Output of a DFT surrogate for real and hypothetical materials (not calculations)

Hf2Pd9Ag [P4/mmm] | ML-r2SCAN meta-GGA | ⟨ε2^inter⟩ (800–2500 nm) 20.0
ZnMg5F2 [Immm] | ML-r2SCAN meta-GGA | ⟨ε2^inter⟩ (800–2500 nm) 30.4
tetragonal Ca₂MgAl₄GaPd₂ [I4̄, No. 82] | ML-r2SCAN meta-GGA | ⟨ε2^inter⟩ (800–2500 nm) 35.1
Sr2Pd2Cu [C2/c] | ML-r2SCAN meta-GGA | ⟨ε2^inter⟩ (800–2500 nm) 27.3
tetragonal YPd₆Ge [P4/mmm, No. 123] | ML-r2SCAN meta-GGA | ⟨ε2^inter⟩ (800–2500 nm) 31.1
tetragonal Gd₅AsS₄ [I4/mmm, No. 139] | ML-r2SCAN+rVV10 | ⟨ε2^inter⟩ (800–2500 nm) 12.4
orthorhombic Y₃Sc₄Zn₆Ag₃Au₈ [Pmmn, No. 59] | ML-r2SCAN meta-GGA | ⟨ε2^inter⟩ (800–2500 nm) 42.7
cubic Ca₁₂Ag₆Mg [Im3̄, No. 204] | ML-r2SCAN meta-GGA | ⟨ε2^inter⟩ (800–2500 nm) 33.2
orthorhombic SrAg₂SnGe [Imm2, No. 44] | ML-r2SCAN meta-GGA | ⟨ε2^inter⟩ (800–2500 nm) 13.5
orthorhombic Cr₆Ag₅Zn [Fmmm, No. 69] | ML-r2SCAN meta-GGA | ⟨ε2^inter⟩ (800–2500 nm) 32.3
cubic ScIrAu₃ [Pm3̄m, No. 221] | ML-r2SCAN meta-GGA | ⟨ε2^inter⟩ (800–2500 nm) 30.4
V9Ni7Te7As7S [Amm2] | ML-r2SCAN meta-GGA | ⟨ε2^inter⟩ (800–2500 nm) 24.3
Sb8P3As4Se [R-3m] | ML-r2SCAN+rVV10 | ⟨ε2^inter⟩ (800–2500 nm) 59.1
monoclinic Ca₄NiRh [C2/c, No. 15] | ML-r2SCAN meta-GGA | ⟨ε2^inter⟩ (800–2500 nm) 30.4
trigonal Ti₃Ge₂As₂C₂O₃ [P3m1, No. 156] | ML-r2SCAN meta-GGA | ⟨ε2^inter⟩ (800–2500 nm) 10.2
monoclinic Sr₅In [C2/m, No. 12] | ML-r2SCAN meta-GGA | ⟨ε2^inter⟩ (800–2500 nm) 28.7